These calculated values have been blurred a little, so none is exact

[approximate r2SCAN] ZnO (space group P63mc), migration of interstitial Ag, wurtzite, charge +1: migration energy (within the (0 0 1) plane) = 0.19 eV
[approximate r2SCAN] zinc-blende AlAs, +1 state of Ti interstitial, unpaired electrons: 3: kinetic barrier to long-range diffusion (in all three dimensions) = 1.75 eV
[approximate HSE06] Cu2O (space group Pn-3m), mobile interstitial Ti carrying total charge +2, cuprite (remark: At the lowest form or the saddle a carrier is only weakly bound, and spreads over much of the supercell; The lowest form's or the saddle's largest moves, in the smaller cell and then in HSE06, add up to over 0.8 Å, so HSE06's value is less sure; At the highest saddle the closed shell isn't the lowest electronic state): hopping barrier for long-range diffusion (in all three dimensions) = 0.86 eV
[approximate r2SCAN] SiC, Bi_Si bound to a nearest-neighbour Si vacancy in charge state 0, 3C, unpaired electrons: 1 (remark: The lowest form's or the saddle's largest moves, in the smaller cell and then in HSE06, add up to over 0.8 Å, so HSE06's value is less sure): migration enthalpy (in all three dimensions) = 5.05 eV
[approximate HSE06] BN (space group P63/mmc), +1 state of the interstitial Fe atom, hexagonal, unpaired electrons: 3: rate-limiting migration barrier (within the (0 0 1) plane) = 0.43 eV
[approximate r2SCAN] ZnSe (space group F-43m), +2 state of the S_Se-V_Se pair, zinc-blende: long-range migration barrier (in all three dimensions) = 1.9 eV
[approximate r2SCAN] Ti (space group P63/mmc), interstitial O diffusion, hcp: migration barrier (in all three dimensions) = 2.31 eV
[approximate HSE06] bulk 2H-WSe2, vacancy-assisted N on Se sites (with V_Se) in the +1 charge state: migration barrier (within the (0 0 1) plane) = 3.5 eV
[approximate r2SCAN] GeO2 (space group P42/mnm), +2 state of Ti interstitial, rutile (remark: At the highest saddle the closed shell isn't the lowest electronic state): rate-limiting migration barrier (along [0 0 1]) = 1.83 eV
[approximate r2SCAN] CaF2 (space group Fm-3m), migration of interstitial sulfur, fluorite-type, charge +2: migration barrier (in all three dimensions) = 0.87 eV
[approximate r2SCAN] InP (space group F-43m), interstitial H atoms in the +1 charge state, zinc-blende: energy barrier for diffusion (excluding formation) (in all three dimensions) = 1.22 eV
[approximate HSE06] YF3, Zr interstitial with charge +4, orthorhombic (remark: The lowest form's or the saddle's largest moves, in the smaller cell and then in HSE06, add up to over 0.8 Å, so HSE06's value is less sure): migration enthalpy (along [0 1 0]) = 1.84 eV
[approximate r2SCAN] rock-salt MgO, Zn on the Mg site paired with a Mg vacancy in the -2 charge state (remark: 1 of the search's elastic bands or relaxations gave no result, which could hide a lower path): hopping barrier for long-range diffusion (in all three dimensions) = 1.83 eV
[approximate r2SCAN] AlN (space group P63mc), migration of interstitial Si, wurtzite, charge 0: migration energy (within the (0 0 1) plane) = 0.73 eV
[approximate HSE06] ZnS (space group F-43m), Mg on the Zn site paired with a Zn vacancy with charge -2, zinc-blende: migration barrier (in all three dimensions) = 1.12 eV